{"compound": "monoclinic PtMg3Rh", "space_group": "P21/m, #11", "system": "neutral magnesium vacancy, in the magnesium-rich limit", "method": "ML-DFT-r2SCAN", "E_form [eV]": 1.96}
{"compound": "Cr2GeTe6", "space_group": "P-31m", "system": "neutral Ge vacancy, Ge-rich", "method": "ML-r2SCAN+rVV10", "E_form [eV]": 1.44}